All results below come from a machine-learned surrogate that estimates what the named method would give; none is a calculation or measurement. Some random noise has been added.

The ML-r2SCAN+rVV10 number for the separation energy per unit area (after relaxation, impurity kept on the side that minimizes the energy) of the Ag(111)/IrO2(100) (rutile structure) interface after the addition of 1.1e15 atoms/cm² of S (remark: this method has passed no lab check, and failed one on pairs that react) is about 1.7 J/m².
For a system consisting of the Fe(110)-on-Pd-ended PdCoO2(0001) (delafossite structure) interface carrying 1.3e15 Mn atoms per square centimetre (remark: not checked against measurements), the ML-r2SCAN relaxed work of separation (cost per unit area of detaching the film, with the impurity on the more favourable face) is 4.60 J/m².
Question: For Nb(110) bonded to Ta2C(01-11) (anti-CdI2 structure) with Mn at a dose of 1.3e15 cm^-2 in between (remark: not checked against measurements), what is the interfacial work of separation (both surfaces relaxed, impurity retained by the one that binds it more strongly) in ML-r2SCAN? Answer: 4.7 J/m².
Q: What is the ML-HSE06 binding energy (separated minus paired, all defects neutral) for substitutional W on the Si site next to one Co atom in an interstitial position in silicon? A: about 1.6 eV.
Applied to Pd(001) bonded to VB(101) (CrB structure) with H at 1/3 monolayer coverage in between (remark: this method has passed no lab check, and failed one on pairs that react), ML-r2SCAN+rVV10 gives the film-substrate work of separation (including relaxation, with the impurity remaining on the surface where it is more stable) as 3.90 J/m².
The predicted binding energy for the F-on-O substitution immediately neighbouring an interstitial Ag atom in HfZrO4 (remark: all defects neutral), using ML-HSE06, is 0.0 eV.
According to ML-r2SCAN, the bulk-to-interface segregation energy for substitutional C at the boundary between Si(110) and a film of Ca5Ge3 (remark: an idealized interface) equals -0.5 eV.
Modelling Sb substituting for F and one Ti atom in place of a host Ca atom on neighbouring sites in fluorite CaF2 with ML-HSE06, one finds that the pair stabilization energy (energy saved by combining two neutral defects into a neutral complex) is about 5.3 eV.
This section concerns interstitial Sc at the SiGe(001) face beneath a layer of amorphous Ti0.8Si0.2O2 (remark: an idealized interface; a learned potential made the glass), whose interface segregation energy in ML-r2SCAN is -5.1 eV.
Question: For a film of Tl(0001) on polar orthorhombic hafnia-type HfO2(210) with 7.0e14 C atoms per square centimetre at the interface (remark: this method failed a lab check: a work of adhesion's change between two substrates), what is the relaxed separation energy per unit area in ML-r2SCAN+rVV10? Answer: 0.6 J/m2.
The ML-r2SCAN+rVV10 prediction for the relaxed separation energy per unit area of NiAl(110) on N-ended ε-TaN-type TaN(11-21) with 8.6e14 atoms/cm² of B where the two meet (remark: this method has passed no lab check, and failed one on pairs that react) is 3.6 J/m².
Density functional theory with ML-HSE06 puts the pair dissociation energy (energy needed to split the neutral pair into isolated neutral defects) for one Pt atom in an interstitial position and a single Au atom replacing Ge side by side in Ge at 1.2 eV.
In ML-HSE06, the pair binding strength (energy by which the neutral pair lies below its separate neutral constituents) associated with Sb at a site normally held by O paired with Sc at a site normally held by La at nearest-neighbour distance in La2O3 (P-3m1) is 1.0 eV.
We report the ML-HSE06 neutral-pair binding energy for a complex of interstitial Ag and Nb substituting for Si at nearest-neighbour separation in SiGe, ordered as zinc blende (the real alloy is random) as about 2.3 eV.
For Mg on a host lattice site located at the Ge(110)/Hf2Au (relaxed from COD 1510176) boundary (remark: an idealized interface), ML-r2SCAN gives the solute segregation energy (energy with the dopant at its preferred interface site less that with it in the semiconductor) as -2.00 eV.
